Estimated by a model fitted to DFT

## cubic LaPt2(110) grown on cubic AuZn(100)
estimated r2SCAN+rVV10 results
separation work: 2.83 J m-2

## orthorhombic BaPd(010) grown on orthorhombic V3B4(112)
estimated r2SCAN+rVV10 results
separation work: 1.6 J m-2

## C49 ZrSi2(010) grown on hexagonal Tm(10-10)
estimated r2SCAN+rVV10 results
separation work: 3.57 J m-2

## cubic LaZn(111) grown on high-temperature hexagonal BaAl2O4(0001)
estimated r2SCAN+rVV10 results
remark: this method failed a lab check: work of separation
separation work: 2.37 J m-2

## Im-3m Na(110) on P21/m TaSe3(10-1)
estimated r2SCAN+rVV10 results
separation work: 1.11 J m-2

## orthorhombic PtSi(101) grown on orthorhombic Ag2BaSnS4(100)
estimated r2SCAN+rVV10 results
remark: this method failed a lab check: work of separation
separation work: 1.13 J m-2

## body-centered cubic Nb(100) grown on tetragonal Hf3Te2(001)
estimated r2SCAN+rVV10 results
separation work: 1.6 J m-2

## monoclinic ZrSe3(001) grown on orthorhombic Pb2OClF(111)
estimated r2SCAN+rVV10 results
separation work: 0.3 J m-2

## trigonal MgI2(0001) grown on high-temperature BaGeO3(001)
estimated r2SCAN+rVV10 results
separation work: 0.24 J m-2

## cubic ZrRu(100) grown on tetragonal Co2B(101)
estimated r2SCAN+rVV10 results
separation work: 4.99 J m-2

## Pd(111) on a NiGe(210) substrate
estimated r2SCAN+rVV10 results
remark: this method has passed no lab check, and failed one on pairs that react
ideal work of separation (W_sep): 3.4 J m-2

## tetragonal YB4(100) grown on cubic Rb2PtCl6(111)
estimated r2SCAN+rVV10 results
remark: this method failed a lab check: work of separation
separation work: 1.09 J m-2

## orthorhombic YSi(111) grown on orthorhombic Ni2Si(100)
estimated r2SCAN+rVV10 results
separation work: 3.24 J m-2

## rhombohedral SrCN2(01-12) grown on orthorhombic BaSiN2(010)
estimated r2SCAN+rVV10 results
separation work: 0.51 J m-2

## trigonal Cs2PtC2(10-10) grown on hexagonal perovskite Ba5Nb4O15(0001)
estimated r2SCAN+rVV10 results
separation work: 0.52 J m-2

## hexagonal Tm(10-10) grown on tetragonal Zr3Si(100)
estimated r2SCAN+rVV10 results
separation work: 2.85 J m-2